## Rb2GeBr4 (space group P21212)
ML-hybrid DFT (HSE06) results
estimated band gap with spin-orbit coupling: 3.83 eV

## lead tin oxide (PbSnO4) (space group I41/a)
ML-r2SCANh results
estimated band gap with spin-orbit coupling: 1.43 eV

## Be5N2O2 (space group Pnma)
ML-hybrid DFT (HSE06) results
estimated band gap with spin-orbit coupling: 5.54 eV

## Zr-Sc-Rh-Pd compound ZrSc2Rh4Pd (space group R-3m)
ML-DFT (r2SCAN) results
estimated band gap with spin-orbit coupling: 0.00 eV

## Zr8Mo16O63Se (space group R3)
ML-hybrid DFT (HSE06) results
estimated band gap with spin-orbit coupling: 2.83 eV

## TlBaAg2Te4 (space group P4/mmm)
ML-r2SCAN+rVV10 results
estimated band gap with spin-orbit coupling: 0.00 eV

## potassium aluminum indium telluride (K2AlInTe4) (space group I-42m)
ML-r2SCAN+rVV10 results
estimated band gap with spin-orbit coupling: 1.43 eV

## CsGeF5 (space group P21/c)
ML-PBE0 results
estimated band gap with spin-orbit coupling: 8.83 eV

## Sr-Cu-Sn-Pd compound Sr4Cu7Sn8Pd (space group I4/mmm)
ML-DFT (r2SCAN) results
estimated band gap with spin-orbit coupling: 0.00 eV

## Sn-Ag-Ti compound SnAgTi (space group F-43m)
ML-DFT (r2SCAN) results
estimated band gap with spin-orbit coupling: 0.01 eV

## KPrO2 (space group R-3m)
ML-GW (G₀W₀@r2SCAN) results
remark: 4f levels left out
estimated band gap with spin-orbit coupling: 5.81 eV

## barium bismuth iridium oxide (Ba4BiIr3O12) (space group C2/m)
ML-DFT (r2SCAN) results
estimated band gap with spin-orbit coupling: 0.06 eV

## barium strontium manganese oxide (BaSrMn3O8) (space group C2/m)
ML-r2SCAN+U results
estimated band gap with spin-orbit coupling: 2.17 eV

## MgBe2Hg3Te6 (space group P1)
ML-GW (G₀W₀@r2SCAN) results
estimated band gap with spin-orbit coupling: 1.57 eV

## SnSbF7 (space group P21/m)
ML-hybrid DFT (HSE06) results
estimated band gap with spin-orbit coupling: 5.04 eV

## mercury aluminum telluride (HgAl6Te4) (space group P-1)
ML-r2SCAN+rVV10 results
estimated band gap with spin-orbit coupling: 0.02 eV

## Ni2ZnAs2 (space group I4/mmm)
ML-r2SCAN+rVV10 results
estimated band gap with spin-orbit coupling: 0.00 eV

## NaRh(SO4)2 (space group C2/m)
ML-hybrid DFT (HSE06) results
estimated band gap with spin-orbit coupling: 3.53 eV

## indium nickel tungsten sulfide (In2Ni2W2S5) (space group P-1)
ML-r2SCAN+rVV10 results
estimated band gap with spin-orbit coupling: 0.02 eV

## La-Pt-Bi-In compound La2Pt4BiIn3 (space group P4/nmm)
ML-DFT (r2SCAN) results
estimated band gap with spin-orbit coupling: 0.00 eV

## RbCdAsCl6 (space group P312)
ML-hybrid DFT (HSE06) results
estimated band gap with spin-orbit coupling: 4.24 eV

## iridium bismuth telluride (Ir2BiTe3) (space group P-3m1)
ML-hybrid DFT (HSE06) results
estimated band gap with spin-orbit coupling: 0.00 eV

## Ta3AsP2O12 (space group Pnna)
ML-hybrid DFT (HSE06) results
estimated band gap with spin-orbit coupling: 4.30 eV

## Ni3Si2Se2 (space group R-3m)
ML-hybrid DFT (HSE06) results
estimated band gap with spin-orbit coupling: 0.01 eV